Learned estimates of DFT results for known or invented materials (not simulated directly):

[ML-r2SCAN+rVV10] NiGeSeS2 (C2/m), (110) slab: tensile surface stress averaged over directions = 0.21 N/m